Q: What does ML-r2SCAN meta-GGA give for monoclinic HfNb<sub>2</sub>InNa<sub>2</sub>Se<sub>8</sub> (C2)?
A: The formation energy is -1.13 eV per atom.